Estimates, from a fitted model

For each compound: ML-estimated band gap [eV]; ML-estimated bulk modulus [gigapascals]; ML-estimated formation enthalpy [eV atom⁻¹]; ML-estimated Debye temperature [K]; ML-estimated volume per atom [Å³]
Sr$_2$Ca$_2$P$_2$O: 1.80 61 -1.87 362 23.5
Bi$_3$BTeS$_9$: 1.24 30.0 -0.30 184 24.3
Zn0.12Be2.88Sb2: 0.72 66 -0.04 329 17.75
Na$_2$Cd$_3$Sn$_2$S$_8$: 2.50 30.2 -0.80 205 25.2
H4C10N4O4: 3.24 11.9 -0.15 300 10.86
LaNb0.8Ir0.2O4 (space group C2/c): 2.10 133 -3.16 381 13.57
K2BaSe2: 3.20 23.2 -1.74 188 36.5
Tm$_{0.5}$Y$_{0.5}$H$_3$ (space group Fm-3m, #225): 2.43 80 -0.64 451 9.47
MnFeO$_3$: 1.51 176 -1.87 532 10.22
K$_{0.02}$Tl$_{0.98}$BiP$_2$O$_6$: 3.39 40.2 -1.98 265 15.65
LuSeI: 3.04 24.3 -1.82 152 33.0
Li$_{0.5}$GePb$_{1.5}$Sr$_{0.25}$S$_4$: 2.07 35.3 -0.72 210 24.1
Cs$_9$In$_{13}$S$_{24}$: 3.20 21.5 -1.10 168 30.7
Li0.99Mo0.01O2: 1.82 41.0 -1.04 542 9.18
GaTe$_{0.56}$S$_{0.44}$: 1.82 37.3 -0.71 207 25.5
RbGdCdS3: 3.42 33.5 -1.66 212 26.8
Pb0.05Sr0.95MgB2O5: 5.74 90 -2.99 479 11.11
Ba3P3O10F: 7.24 64 -3.18 358 15.80
Cd$_{0.18}$Mg$_{0.82}$CO$_3$: 5.97 109 -2.16 579 9.88
Ba$_2$CoSO$_6$: 3.27 76 -2.42 346 14.28
In$_8$S$_{5.42}$Te$_{9.58}$: 1.22 29.6 -0.42 178 29.6
DyGe3HSe4: 1.55 33.3 -0.68 211 22.8
EuHgSn$_{0.8}$Ge$_{0.2}$S$_4$: 2.14 39.7 -1.03 200 25.0
VCu$_2$Se$_5$H: 1.03 27.7 -0.38 201 20.9
MnC2(SP)2: 2.75 23.6 0.01 253 19.35
PdWO$_4$ (space group P2/c, #13): 1.74 132 -1.67 331 11.84
Cs$_2$Sn(SiS$_3$)$_2$: 2.94 16.6 -1.09 175 28.8
Rb$_2$Ba(CO$_3$)$_2$: 5.86 35.0 -2.21 232 16.54
InCdO$_2$: 1.93 124 -1.46 301 13.84
FeSi$_4$As$_4$: 0.91 90 -0.21 443 17.96
Cs$_4$EuBr$_3$Cl$_3$: 3.31 15.2 -2.26 129 41.2
BiLiSSe: 0.48 43.0 -0.76 218 22.8